Machine-learning estimates, not calculations

## monoclinic ZrO2, In on Zr's site next to interstitial N
surrogate HSE06 results
stabilization energy of the pair in In_Zr(-1) + N_i(-2) → In_Zr–N_i(-3): -0.27 eV

## zinc-blende GaAs, Br on As's site next to Si on As's site
ML-estimated HSE06 results
equilibrium binding energy at the valence band's top: 0.55 eV

## ferroelectric orthorhombic HfO2, vacancy on the Hf sublattice in the first coordination shell of one Cu atom in an interstitial position
ML-predicted HSE06 results
energy released by the reaction v_Hf(-4) + Cu_i(+1) → v_Hf–Cu_i(-3): 2.78 eV

## wurtzite AlN, nearest-neighbour configuration of As at a site normally held by N and the Ca_Al substitutional defect
surrogate HSE06 results
binding energy with the Fermi level at the valence band's top: 2.59 eV

## germanium, substitutional bismuth on the germanium sublattice paired with a vacancy on the germanium site
estimated HSE06 results
Fermi-level-dependent binding energy at the conduction band's bottom: 1.75 eV

## low quartz (SiO2), nearest-neighbor pair of tellurium substituting for oxygen and a Lu_Si substitution
surrogate HSE06 results
binding energy of the pair in charge state +1: 3.68 eV

## beta-Si3N4 (space group P63/m), Br-on-N substitution immediately neighbouring the C interstitial
ML-predicted HSE06 results
neutral-state association energy: 3.07 eV

## monoclinic Ga2O3, Al on the Ga site next to Fe replacing a Ga atom
estimated HSE06 results
Fermi-level-dependent binding energy at the conduction band's bottom: 0.01 eV

## cubic diamond (C), one P atom in place of a host C atom in the first coordination shell of an interstitial N atom
surrogate HSE06 results
complex binding energy, P_C(+1) + N_i(-1) → P_C–N_i(0): 1.84 eV

## α-Al2O3, first-neighbour pair formed by Ba on the Al sublattice and the F_i defect
ML-predicted HSE06 results
binding energy (positive if they attract) (between neutral defects): 1.4 eV

## wurtzite ZnO (space group P63mc), single Hf atom replacing Zn directly beside a single N atom replacing O
estimated HSE06 results
E_B (neutral): 2.59 eV

## diamond cubic Si (space group Fd-3m), Ga on Si's site next to P on Si's site
surrogate HSE06 results
neutral binding energy: 1.93 eV

## HfZrO4 (space group Pc), Al_Zr-S_O pair, an ordered alloy
ML-predicted HSE06 results
fixed-charge binding energy (q = +1): 1.73 eV

## 4H-SiC, As on Si's site next to S on C's site
surrogate HSE06 results
binding energy, neutral complex from neutral partners: 1.05 eV